Calculated results with some random noise added

AlN, H_i in the -1 charge state, wurtzite / approximate HSE06 / activation energy for migration (along [0 0 1]) 1.78 eV
Ru in P63/mmc, Ag_Ru-V_Ru pair, hcp / approximate r2SCAN / energy barrier for diffusion (excluding formation) (in all three dimensions) 2.01 eV
HfO2, Zr_int, q = +2, monoclinic / approximate r2SCAN / rate-limiting migration barrier (along [1 0 1]) 2.71 eV
4H-SiC, As_Si bound to a nearest-neighbour Si vacancy, q = -2, unpaired electrons: 1 / approximate HSE06 / activation energy for migration (within the (0 0 1) plane) 3.46 eV
rock-salt TiC, H interstitial / approximate r2SCAN / energy barrier for diffusion (excluding formation) (in all three dimensions) 0.43 eV
rhombohedral YOF, mobile interstitial Ga in charge state +1 / approximate HSE06 / activation energy for migration (within the (0 0 1) plane) 1.53 eV
LaAlO3 in R-3c, Ag migration by the interstitial mechanism, rhombohedral, charge +1 / approximate r2SCAN / migration energy (in all three dimensions) 1.07 eV
In0.5Ga0.5As, with In and Ga in alternate (001) planes (the real alloy is mostly random), diffusing Br interstitials in the -1 charge state / approximate r2SCAN / energy barrier for diffusion (excluding formation) (within the (0 0 1) plane) 0.74 eV
CdTe in F-43m, diffusing Br interstitials carrying total charge -1, zinc-blende / approximate HSE06 / migration barrier (in all three dimensions) 0.54 eV
wurtzite BeO, Si atom at an interstitial site, q = 0 / approximate r2SCAN (remark: The test that the top is a first-order saddle didn't settle) / energy barrier for diffusion (excluding formation) (within the (0 0 1) plane) 0.25 eV
SiO2, Ge on interstitial sites, q = +2, α-quartz / approximate r2SCAN / migration enthalpy (along [0 0 1]) 0.1 eV
BAs in F-43m, interstitially diffusing Cu carrying total charge +1, zinc-blende / approximate r2SCAN / diffusion barrier (in all three dimensions) 0.98 eV
GaSb in F-43m, F(i), q = -1, zinc-blende / approximate HSE06 / energy barrier for diffusion (excluding formation) (in all three dimensions) 0.43 eV
ZnS, -1 state of P_i, zinc-blende / approximate r2SCAN / rate-limiting migration barrier (in all three dimensions) 0.53 eV
SrTiO3, Hf on interstitial sites, q = +4, tetragonal / approximate r2SCAN / long-range migration barrier (in all three dimensions) 2.95 eV
TiO2 in P42/mnm, F migration by the interstitial mechanism, rutile, charge +1 / approximate r2SCAN (remark: At the highest saddle the closed shell isn't the lowest electronic state) / activation energy for migration (along [1 -1 0]) 1.91 eV